A fitted model's guesses for materials that may not exist (not first-principles results)

According to ML-r²SCAN+rVV10, ZnRh2TiO6 [P2/c] has an atomization energy per atom of 5.3 eV atom⁻¹.
At the ML-r2SCAN level, CaLa2YMg8 [Fmmm] shows an average volume per atom of 29 Å³ per atom.
At the ML-r2SCAN level, tetragonal Mn7ZnN2 (manganese zinc nitride) [P4/mmm] shows a transport spin polarisation of 6 %.
According to ML-DD-RSH-CAM, Li incorporated on the Hg sublattice (Li_Hg) in orthorhombic ordered Hg0.25Zn0.75Se [Pmn2_1] (remark: further charges may be stable) has a (0/-) defect level below the bottom of the conduction band of 1.8 eV.
At the ML-r²SCAN+rVV10 level, triclinic CrCd12Ge23 (chromium cadmium germanide) [P1] shows an average volume per atom of 23 Å³ per atom.
At the ML-r²SCAN+rVV10 with HSE06 band edges level, the Fddd TiSi2(001)/R3c ZnSnO3(11-20) contact (remark: this method failed a lab check) shows a Schottky barrier height for holes of 3.3 eV.
At the ML-r2SCAN level, orthorhombic intermetallic Ca4AuGaBi2 [Amm2] shows an E of 57 GPa.
According to ML-r2SCAN, cubic intermetallic BaPdSn [P2_13] has a position of the reflectivity dip of 520 nm.